Estimated by a model fitted to DFT

Crystal  Functional  Remark  Work per unit area to separate the interface into two free surfaces [J/m²]
orthorhombic Sr3P4(110) on orthorhombic SiSe2(010)  estimated r2SCAN+rVV10  -  0.4
cubic Co2MnGe(110) on W(100) [Im-3m]  estimated r2SCAN+rVV10  -  5.1
P-3m1 Sb2Te(0001) on Pm-3m YMg(100)  estimated r2SCAN+rVV10  -  2.9
Pnma TiB(001) on P4/nmm LaSF(001)  estimated r2SCAN+rVV10  this method failed a lab check: work of separation  1.8